Estimates for ideal, clean interfaces

{"compound": "LuRh2(110) [Fd-3m] on top of CsBr(110) [Pm-3m]", "method": "surrogate r2SCAN+rVV10", "remark": "this method failed a lab check: work of separation", "work of separation [J/m²]": 0.81}
{"compound": "P63/mmc Pt2Si3(10-10) on Pm-3m CuAu3(100)", "method": "surrogate r2SCAN+rVV10", "work of separation [J/m²]": 2.55}
{"compound": "P6/mmm NbAu2(11-20) on P6/mmm YCo5(0001)", "method": "surrogate r2SCAN+rVV10", "work of separation [J/m²]": 4.25}
{"compound": "Ti3Al(0001) [P6_3/mmc] on top of SnO2(101) [P4_2/mnm]", "method": "surrogate r2SCAN+rVV10", "remark": "this method failed a lab check: work of separation", "work of separation [J/m²]": 5.37}
{"compound": "Hf(10-10) [P6_3/mmc] on top of BaBr2(101) [Pnma]", "method": "surrogate r2SCAN+rVV10", "remark": "this method failed a lab check: work of separation", "work of separation [J/m²]": 1.03}
{"compound": "Pm-3m NbIr3(100) on Im-3m Mo(110)", "method": "surrogate r2SCAN+rVV10", "work of separation [J/m²]": 5.79}
{"compound": "Nb5B6(010) [Cmmm] on top of CsBr(110) [Pm-3m]", "method": "surrogate r2SCAN+rVV10", "remark": "this method failed a lab check: work of separation", "work of separation [J/m²]": 0.56}
{"compound": "ScS(100) [Fm-3m] on top of HoHg(100) [Pm-3m]", "method": "surrogate r2SCAN+rVV10", "work of separation [J/m²]": 1.87}
{"compound": "Cu(001) on C(001) (diamond structure)", "method": "surrogate r2SCAN+rVV10", "remark": "this method failed its lab check", "work of separation [J/m²]": 2.62}
{"compound": "Ta(100) [Im-3m] on top of ScPd3(100) [Pm-3m]", "method": "surrogate r2SCAN+rVV10", "work of separation [J/m²]": 4.31}
{"compound": "RuAl(110) [Pm-3m] on top of NiSb(10-11) [P6_3/mmc]", "method": "surrogate r2SCAN+rVV10", "work of separation [J/m²]": 2.89}
{"compound": "C2/m Nb2Se(001) on Pbcn W2C(111)", "method": "surrogate r2SCAN+rVV10", "work of separation [J/m²]": 2.62}